Formula; Space group; Theory; Result
KSnICl2; Cm; ML-HSE06; predicted lowest direct bandgap including spin-orbit interaction 2.22 eV
TiH₉C₁₂O₆; No. 12; ML-r2SCAN+rVV10 shifted to the HSE06 gap; Abbe number V_d 16.2
CdPdAlAu; Pmmm; ML-r2SCAN; ε_1 at 633 nm -8.9
SrCrSb₂O₈; No. 15; ML-r2SCAN+U and HSE06; infrared intensity sum 10645 km/mol